Machine-learning estimates, not calculations

ML-estimated HSE06 predicts that Cd on Hf's site next to La on Hf's site in monoclinic HfO2 (remark: shallow levels aren't counted) has a transition level for 0/-1 relative to the VBM of 0.87 eV.